an ML model of the study of a defect (r2SCAN, against HSE06's band edges, with one trapped carrier's self-interaction removed) gives a samarium substitutional on zinc (Sm_Zn) in ordered ZnSe0.875S0.125 (space group F-43m, cubic) (remark: further charges may be stable) a defect formation enthalpy at mid-gap E_F under the growth conditions most favourable to the defect of 1.2 eV.